# Output of a DFT surrogate for real and hypothetical materials

With ML-r²SCAN+rVV10, we obtain for tetragonal CuGaSe2(101) with a cubic TiC(100) overlayer a shortest nearest-neighbor distance across the interface of 1.91 Å.
Calculations on cubic Ge(100) with a tetragonal Sr3Ti2O7(001) overlayer, coincidence cell 2 with ML-r²SCAN+rVV10 yield a shortest nearest-neighbor distance across the interface of 1.89 Å.
With ML-r²SCAN+rVV10, we obtain for orthorhombic AlGaN2(100) [wurtzite (11-20)] with an orthorhombic Y3Ge5(010) overlayer, coincidence cell 4 a shortest nearest-neighbor distance across the interface of 2.12 Å.
With ML-r²SCAN+rVV10, we obtain for anti-K2NiF4-type Ca4P2O(001) with a trigonal HfTe2(0001) overlayer a shortest nearest-neighbor distance across the interface of 3.24 Å.
With ML-r²SCAN+rVV10, we obtain for hexagonal Tc(10-11) with a tetragonal Pt2Si(101) overlayer a shortest nearest-neighbor distance across the interface of 2.49 Å.
Calculations on rhombohedral MoS2(0001) with a monoclinic HfSe3(001) overlayer with ML-r²SCAN+rVV10 yield a shortest nearest-neighbor distance across the interface of 3.53 Å.
Calculations on polar orthorhombic ZrO2(110) with a cubic LaZn(110) overlayer with ML-r²SCAN+rVV10 yield a shortest nearest-neighbor distance across the interface of 2.28 Å.
With ML-r²SCAN+rVV10, we obtain for cubic MgTe2(100) with a cubic GeTe(100) overlayer a shortest nearest-neighbor distance across the interface of 2.97 Å.
Calculations on tetragonal Mo3B2(100) with an orthorhombic LaRh(010) overlayer with ML-r²SCAN+rVV10 yield a shortest nearest-neighbor distance across the interface of 2.33 Å.
Calculations on R-3 La4Ti3O12(10-14) on Pmc21 AlInN2(010) [wurtzite (10-10)], fit 2 with ML-r²SCAN+rVV10 yield a shortest nearest-neighbor distance across the interface of 2.09 Å.
Calculations on H-phase Ti2AlN(0001) with a CsCl-type HoMg(110) overlayer, coincidence cell 2 with ML-r²SCAN+rVV10 yield a shortest nearest-neighbor distance across the interface of 2.84 Å.
With ML-r²SCAN+rVV10, we obtain for orthorhombic BaAg2(011) with a rhombohedral Tl2O(0001) overlayer a shortest nearest-neighbor distance across the interface of 3.07 Å.
With ML-r²SCAN+rVV10, we obtain for hexagonal YCuO2(10-10) with a cubic antiperovskite Sr3BiN(110) overlayer a shortest nearest-neighbor distance across the interface of 2.48 Å.
Calculations on tetragonal Cu2ZnGeS4(103) with a cubic LaPb3(110) overlayer with ML-r²SCAN+rVV10 yield a shortest nearest-neighbor distance across the interface of 2.67 Å.
Calculations on Fm-3m CdF2(110) on Pm-3m MgPd(110) with ML-r²SCAN+rVV10 yield a shortest nearest-neighbor distance across the interface of 1.96 Å.
With ML-r²SCAN+rVV10, we obtain for rhombohedral Pt2Te3(0001) with an orthorhombic Nb2C(100) overlayer a shortest nearest-neighbor distance across the interface of 2.70 Å.